Crystal; Space group; Functional; ω_LO,max [cm^-1]
SiTeIrS3; P21/c; ML-r2SCAN; 576